A fitted model's guesses for possibly hypothetical materials:

Formula	Symmetry	Case	Theory	Remark	E(0/1-) - E_VBM [eV]
Ca4Sb2O	I4/mmm	Sn on Sb's site	ML-r²SCAN+rVV10 with HSE06 band edges	further charges may be stable	0.35
chromium rhodium oxide (CrRh3O6)	R-3, rhombohedral	O-site vacancy	ML-HSE06	further charges may be stable	1.87
Sb2AsS2	C2/m	Sc on S's site	ML-r²SCAN+rVV10 with HSE06 band edges	further charges may be stable	0.30
magnesium oxide (MgO2)	Pa-3, cubic	N on the O site	ML-HSE06	further charges may be stable	3.30
hafnium selenide (HfSe2)	P-3m1, trigonal	Mn on the Hf site	ML-r²SCAN+rVV10 with HSE06 band edges	further charges may be stable	0.39
ordered Sc0.5Al0.5N	P6_3mc, hexagonal	N antisite on the Al site	ML-HSE06	further charges may be stable	2.33
PtN2S2	C2/m, monoclinic	H at an interstitial site	ML-DD-RSH-CAM	further charges may be stable	2.34
GaCrSiO5	Pnnm, orthorhombic	Ga-site vacancy	ML-r²SCAN with HSE06 band edges	further charges may be stable	1.66